This document contains no calculations or measurements, only machine-learned estimates of what each named method would give. Some random noise has been added.

If you need the pair dissociation energy (energy needed to split the neutral pair into isolated neutral defects) for a complex of As substituting for O and the Te_O substitutional defect at nearest-neighbour separation in β-Ga2O3, ML-estimated HSE06 gives -0.4 eV.
If you need the trap binding energy (last interstitial only, all species neutral, positive if trapped) for the complex formed when Al at an interstitial site joins the dopant-decorated vacancy Ga2V in Si, ML-estimated HSE06 gives 4.3 eV.
At the ML-estimated r2SCAN level, the segregation energy (energy change on moving the dopant from inside the semiconductor to its most stable interface site) for Si occupying one Ge site at the interface of PdGe (MnP type) on Ge(001) (remark: an idealized interface) is about 0.1 eV.
Within the ML-estimated HSE06 approximation, the pair dissociation energy (energy needed to split the neutral pair into isolated neutral defects) for Au occupying one N site as a nearest neighbour of the B_Si substitutional defect in orthorhombic Si2N2O takes the value 2.69 eV.
The ML-estimated r2SCAN value of the segregation energy (energy change on moving the dopant from inside the semiconductor to its most stable interface site) for a single Be atom replacing Si where amorphous Sn0.6Zn0.4O1.6 meets Si(001) (remark: an idealized interface; a learned potential made the glass) is -1.3 eV.
What does ML-estimated HSE06 give for the complex binding energy (sum of the two neutral formation energies minus that of the neutral pair) of Nb on the Ge sublattice and a single W atom replacing Si on neighbouring sites in SiGe, ordered as zinc blende (the real alloy is random)? 2.03 eV.
In the ML-estimated r2SCAN description of the TiN(001)/ε-TaN-type TaN(11-20) stack with H at a coverage of 1/4 ML between the layers (remark: not checked against measurements), the relaxed work of adhesion is 0.5 J/m2.
The complex binding energy (sum of the two neutral formation energies minus that of the neutral pair) that ML-estimated HSE06 assigns to the Br-on-O substitution and an extra Pd atom between lattice sites side by side in polar orthorhombic HfO2 is 0.30 eV.
The ML-estimated r2SCAN prediction for the interface segregation energy (referenced to the dopant inside the semiconductor, negative if the best interface site attracts it) of B on a host lattice site located at the Si(001)/Zr5Ge3 boundary (remark: an idealized interface) is about -1.0 eV.
If ML-estimated HSE06 is used for a complex of an extra Au atom between lattice sites and Li at a site normally held by Si at nearest-neighbour separation in SiGe (remark: all defects neutral), the resulting pair binding energy is about 3.0 eV.
With the ML-estimated HSE06 functional, the pair dissociation energy (energy needed to split the neutral pair into isolated neutral defects) for S substituting for O and the Sr-on-Ge substitution in adjacent positions in the GeO2 (P42/mnm) lattice works out to about 1.2 eV.
Modelling V(110) on V-ended SrVO3(001) (cubic perovskite structure) with 1.0e15 Cl atoms per square centimetre between them (remark: not checked against measurements) with ML-estimated r2SCAN, one finds that the work of separation (relaxed separated slabs minus the joined interface, per unit area, with the impurity on its preferred side) is 0.13 J/m2.
Applied to one Ni atom in an interstitial position paired with La at a site normally held by Ge at nearest-neighbour distance in Ge, ML-estimated HSE06 gives the pairing energy (isolated neutral defects minus neutral pair, positive if bound) as 2.0 eV.
According to ML-estimated r2SCAN, the separation energy per unit area (after relaxation, impurity kept on the side that minimizes the energy) for a film of Na(110) on polar orthorhombic hafnia-type ZrO2(210) with 10.3 atoms/nm² of Cl at the interface (remark: not checked against measurements) equals about 1.2 J/m².
With the ML-estimated r2SCAN+rVV10 functional, the work of separation after relaxation for Cu(001) deposited over 12.9 atoms/nm² of Cl on zircon-type HfSiO4(101) (remark: this method failed a lab check: a work of adhesion's change between two substrates) works out to 0.56 J/m2.
For the separation energy per unit area (after relaxation, impurity kept on the side that minimizes the energy) of Au(111) on rutile-type OsO2(110) with 2.1e14 atoms/cm² of H trapped beneath the film (remark: this method has passed no lab check, and failed one on pairs that react), ML-estimated r2SCAN+rVV10 yields 0.98 J/m2.
